Estimates, from a fitted model

# ML-estimated formation enthalpy [eV/atom]; ML-estimated incompressibility [GPa]; ML-estimated volume per atom [Å³ per atom]; ML-estimated T_m [kelvin]; ML-estimated hardness [HV]
Nb7S12: -1.2, 95, 18.15, 1676, 560
Mg3Sb: -0.30, 39.1, 23.8, 1065, 190
CeAs2: -1.1, 73, 23.5, 1719, 470
In2C3: 0.42, 90, 15.13, 1265, 722
YB2O4Cl: -3.0, 89, 12.72, 1450, 608
Rb2KLaCl6: -2.4, 16.0, 35.3, 992, 58
Rb2NaLuCl6: -2.4, 21.9, 29.1, 1065, 64
Rb3IO5: -1.3, 29.3, 19.59, 960, 160
SmAgI4O12 [P21/c]: -0.8, 41.5, 15.77, 824, 290
Na2CuGeO4: -1.7, 68, 13.05, 1321, 430
TiGeRh2: -0.8, 208, 13.99, 1886, 769
Si2I2O3: -2.1, 18.7, 24.3, 816, 370
DyCo2In [Fm-3m]: -0.34, 99, 17.65, 1492, 480
Sc2Co3Te4SeS: -0.8, 54, 21.4, 1385, 270
C2K: 0.05, 24.2, 21.9, 1021, 150
Sm2ZnO4: -3.2, 128, 14.69, 2009, 704
La2Ir2O7: -2.3, 179, 12.71, 1832, 1000
Sr2NdTbO5: -3.5, 109, 16.07, 2274, 670
Rb2NaErI6: -1.6, 12.8, 43.1, 891, 58
IBr5: -0.15, 8.6, 35.0, 346, 59
Sr2Zn5As2S2O16: -2.0, 67, 13.32, 1324, 440
S4Co9: -0.30, 154, 12.25, 1261, 410
V2GeO6: -2.3, 199, 9.91, 1667, 1100
Ca3Si2F14: -3.9, 38.1, 13.07, 901, 290